Predictions of a model fitted to DFT for possibly hypothetical materials

At the ML-r2SCAN+U level, Bi and Cu on each other's sites in BiCuO$_{3}$ in P$\bar{1}$ (charge: 0) shows a swap energy ΔE$_{swap}$ for two nearby atoms of 1.8 eV.

According to ML-r2SCAN, Co$_{4}$PdSe$_{8}$ in F$\bar{4}$3m has an ω$_{p}$ of 2.2 eV.

According to ML-HSE06, a carbon vacancy in GeC in R3m (remark: further charges may be stable) has a (+1/0) donor level above the valence band of 1.3 eV.

At the ML model of the study of adsorption in HSE06+D4 (starting from r2SCAN's structures) level, a (11$\bar{2}$2)-oriented surface of ordered Cs$_{2.5}$Rb$_{0.5}$Bi in P$\bar{6}$m2 shows a HSE06+D4 adsorption energy of sulfur of -1.6 eV.